Estimates, from a fitted model

# ML-estimated room-temperature resistivity [μΩ·cm]; ML-estimated polycrystalline bulk modulus [gigapascals]
DyCd<sub>2</sub>Mn<sub>4</sub> | 75 77
AgS<sub>4</sub>V<sub>2</sub> | 618 91
RbAlGe | 170 29.7
NaBi<sub>2</sub> | 34 32.7
Co<sub>5</sub>Au | 12 180
Er(SiPt)<sub>2</sub> | 40 170
Te<sub>0.08</sub>Cu<sub>0.92</sub> | 15 119
Mo<sub>4</sub>Tb<sub>2</sub>Mn<sub>3</sub>C<sub>3</sub> | 90 170